Estimates, from a fitted model

# ML-estimated electron effective mass [m₀]; ML-estimated enthalpy of formation [eV/atom]; ML-estimated melting temperature [K]; ML-estimated shear modulus [GPa]
Na₃Y₂Se₅, 0.62 -1.83 1519 24.0
Zn₀.₈₅Cd₀.₁₅Se, 0.135 -0.84 1580 25.8
LaGaNiO₄, 0.60 -2.52 1936 71
K4Al2CdS6, 0.393 -1.42 1172 12.0
Cd1.45In0.935Ga0.165Sn0.45O4, 0.203 -1.70 1654 52
BiSb₇Te₁₂, 0.119 -0.13 853 19.1
Hg0.8Mn0.2Se, 0.071 -0.36 1007 14.7
Pb₀.₅Sn₀.₅Se, 0.077 -0.46 1174 24.9
SbI, 0.221 -0.20 594 8.3
InGaCdO₄ (R3̄m), 0.212 -1.90 1937 53
KGaS₂, 0.422 -1.26 1174 14.3
Ba₂CaDy₃Sb₅, 0.380 -1.23 1804 27.3
HoAgSe₂, 0.467 -1.36 1427 24.0
MgSnAs₂, 0.081 -0.37 1051 23.6
Al2FeSe4, 7.9 -0.89 1433 21.3
Mg₅SeO₄, 0.346 -2.76 2368 89
CaCu₂As₂O₈, 12.0 -1.67 1343 34.2
Zn2InGe2Sb5, 0.0350 -0.09 764 26.1
In₀.₄₅Ga₀.₅₅N (P6₃mc), 0.128 -0.40 1898 83